Machine-learning estimates (not first-principles results):

When the (01-15) surface of LuAl2Re6SbO25 [R-3m] is calculated with ML-r2SCAN meta-GGA, the ionisation energy is 6.02 eV.
We ran ML-r2SCAN meta-GGA on the (10-10) surface of molybdenum trioxide [P31m] and found that its ionisation energy is 8.67 eV.
When the (100) surface of lanthanum diselenide [P21/c] is calculated with ML-r2SCAN+rVV10, the ionisation energy is 5.49 eV.
When the (102) surface of Be(NO3)F [I212121] is calculated with ML-r2SCAN+rVV10, the ionisation energy is 8.49 eV.
When the (0001) surface of Sn3(BO3)2 [R-3] is calculated with ML-r2SCAN+rVV10, the ionisation energy is 5.17 eV.
When the (212) surface of BaO [P42/mmc] is calculated with ML-r2SCAN+rVV10, the ionisation energy is 2.85 eV.
We ran ML-r2SCAN+rVV10 on the (010) surface of C12H16Fe2N4O2S2 [Cc] and found that its ionisation energy is 4.66 eV.
When the (100) surface of malayaite (CaSnSiO5) is calculated with ML-r2SCAN meta-GGA, the ionisation energy is 6.70 eV.
We ran ML-r2SCAN meta-GGA on the (001) surface of LuO(NO3) [I-4] and found that its ionisation energy is 7.90 eV.
We ran ML-r2SCAN meta-GGA on the (100) surface of CaSnO2 [P21/c] and found that its ionisation energy is 5.32 eV.
When the (12-32) surface of Sr3Ir2O9 [R-3c] is calculated with ML-r2SCAN+U, the ionisation energy is 6.02 eV.
When the (0001) surface of NiTiSeO6 [P312] is calculated with ML-r2SCAN+U, the ionisation energy is 7.22 eV.